Rough figures, taken from calculations and perturbed at random

- monoclinic hafnium dioxide (P2_1/c, monoclinic), lanthanum replacing hafnium (La(Hf)): approximate HSE06 hybrid DFT (remark: the host may rearrange around La_Hf(+1); the host may rearrange around La_Hf(+2)) transition level above valence band (+2/+1) 0.39 eV